Sr$_3$SiO (space group No. 62), Ba replacing Sr
functional: ML-HSE06
remark: further charges may be stable
(+1/0) thermodynamic transition level above the valence band edge: 0.01 eV